* SnTe (#62), indium-for-tin substitution, optimal growth conditions for forming the defect: ML-r2SCAN+rVV10 with HSE06 band edges (remark: further charges may be stable) formation energy for EF in the middle of the band gap 0.39 eV